{"compound": "Ag1 Bi2 Ir1 Tm1", "space_group": "No. 221", "system": "(1 1 0) facet", "method": "ML-r2SCAN meta-GGA", "E_vac − E_F [eV]": 3.92}
{"compound": "Be1 Cu1 Li1 S4 Si1", "space_group": "No. 4", "method": "ML-HSE06 hybrid DFT", "predicted band-gap energy [eV]": 3.74}